crystal; space group; theory; remark; highest optical phonon frequency at Γ [1/cm]
RbGaS2; I4/mcm; ML-r²SCAN+rVV10; without LO-TO splitting; 382
Sr₆Ca₂Ga₄PtRh₃; R3m, rhombohedral; ML-r2SCAN; without LO-TO splitting; 224